According to ML-r2SCAN+rVV10, CsFe₄Ge₃ [P4/mmm, No. 123] has an E_form of 0.06 eV/atom.

At the ML-r2SCAN+rVV10 level, Mg₃CdSc₈Se₁₆ [P-4m2, No. 115] shows an E_form of -1.77 eV/atom.

At the ML-r²SCAN level, CaNi₂Al₁₀ [Cmcm, No. 63] shows an E_form of -0.30 eV/atom.

According to ML-r²SCAN, SrCo2Si2 [I4/mmm] has an E_form of -0.46 eV/atom.

According to ML-r²SCAN, Sc₁₂V₃Au₄N₁₀ [P2/c, No. 13] has an E_form of -1.61 eV/atom.

At the ML-r²SCAN level, Hf₅Fe₂Co₈Sn₈Pt [C2/m, No. 12] shows an E_form of -0.28 eV/atom.

According to ML-r²SCAN, Ti₈Ge [Cmcm, No. 63] has an E_form of -0.17 eV/atom.

According to ML-r²SCAN, Cr₅Y₆Mg [Immm, No. 71] has an E_form of 0.09 eV/atom.

According to ML-HSEsol, Mg₈Sn₈Nb₁₅Te [C2, No. 5] has an E_form of -0.17 eV/atom.

At the ML-r2SCAN+rVV10 level, Ga₄Sb₃P [I-42m, No. 121] shows an E_form of -0.25 eV/atom.

According to ML-r²SCAN, VW₃Cr₂ [P4/mmm, No. 123] has an E_form of 0.08 eV/atom.

According to ML-r²SCAN, Ta₄Ge₂C [Pbam, No. 55] has an E_form of -0.44 eV/atom.